Formula; Space group; Theory; R2SCAN gap with the coupling [eV]
Br5Ca2Tl; Fm-3m, no. 225; ML-r2SCAN + SOC; 4.12
Ba2GeS4Sn; Cmcm, no. 63; ML-r2SCAN + SOC; 1.18
CsN3O4Se2; I-4, no. 82; ML-r2SCAN + SOC; 2.94
potassium gallium hydride; P42/nmc, no. 137; ML-r2SCAN + SOC; 5.43
BaAg2GeF8; P2/m; ML-r2SCAN + SOC; 2.28
F6IKTl2; Fm-3m, no. 225; ML-r2SCAN + SOC; 2.85
I7K21O9Se; C2221, no. 20; ML-r2SCAN + SOC; 1.87
MgOSeZn; Pca21, no. 29; ML-r2SCAN + SOC; 2.05
AuBi4O10Sc2; P21/c, no. 14; ML-r2SCAN + SOC; 0.70
PtIn2GeS5; P2/m; ML-r2SCAN + SOC; 0.82
BeGa2H8; C2/c, no. 15; ML-r2SCAN + SOC; 5.40
Gd2UAs2N2; C2/m; ML-r2SCAN + SOC; 0.37
As2Bi4Mg3Se12; I4/mmm, no. 139; ML-r2SCAN + SOC; 0.33
Cd2Cs2S3; C2/c, no. 15; ML-r2SCAN + SOC; 2.25
MgSnS2O7; P21/c; ML-r2SCAN + SOC; 4.28
O8Pb5Te; P21/c, no. 14; ML-r2SCAN + SOC; 2.47
F3H2K; P212121, no. 19; ML-r2SCAN + SOC; 8.25
lanthanum orthophosphate; I-4, no. 82; ML-r2SCAN + SOC; 5.50
C26H27TiO4; P1, no. 1; ML-r2SCAN + SOC; 1.81
Al8Ca3IrO16; Cm, no. 8; ML-r2SCAN + SOC; 1.47
Mn4SbI5; C2/m; ML-r2SCAN + SOC; 1.19
C15Mg32Si; Im-3m, no. 229; ML-r2SCAN + SOC; 0.50
Ge2BiAsSe2O14; Ibam; ML-r2SCAN + SOC; 3.42
HfO4Pt; P1, no. 1; ML-r2SCAN + SOC; 1.17
F6GaPdRb; Pc, no. 7; ML-r2SCAN + SOC; 2.00
Po3Sr2; Cm, no. 8; ML-r2SCAN + SOC; 0.28
Al6SnTe10; C2, no. 5; ML-r2SCAN + SOC; 1.38
FMgO2Y; P21/m, no. 11; ML-r2SCAN + SOC; 4.96
BeH4O4PSe; Pna21, no. 33; ML-r2SCAN + SOC; 4.93
Cs3La2S6Sc; C2/m, no. 12; ML-r2SCAN + SOC; 2.48
C6H18SeSi2; C2/c, no. 15; ML-r2SCAN + SOC; 4.75
C18H18O2Zn2; P21/c, no. 14; ML-r2SCAN + SOC; 3.16